# Neural-network predictions (not simulated directly)

ML-r2SCAN+rVV10 gives a film of bcc Nb(111) on orthorhombic GeS(100) (remark: this method failed a lab check) a work of separation per unit area of 2.96 J/m². ML-r2SCAN+rVV10 predicts that P-3m1 ZrTe2(0001) on Fm-3m YP(100) (remark: this method failed a lab check) has a work of separation per unit area of 0.51 J/m².